Estimates for ideal, clean interfaces

At the estimated r²SCAN+rVV10 level, I4/m Ti4O5(001) on Fd-3m TiW(100) [bcc (100)] shows a work of separation of 3.2 J m-2.